hexagonal SrAgP(10$\bar{1}$0)/cubic strontium titanate (110) heterointerface, fit 2 | ML-r²SCAN+rVV10 with HSE06 band edges | valence band lineup (SrAgP measured from SrTiO$_{3}$) 3.31 eV
SrPt3O4 [Pm-3n] | ML-DFT-r2SCAN | plasma frequency 1.64 eV
AlZn$_{2}$InAs$_{2}$S$_{2}$ [P$\bar{1}$, #2] | ML-DFT-r2SCAN | high-frequency dielectric constant ε$_{∞}$ (r2SCAN) 7.44
FePO$_{4}$ (iron phosphate) [I4$_{1}$/a, #88], (001)-oriented surface, from the bulk band edges | ML-DFT-r2SCAN | ionization energy 8.44 eV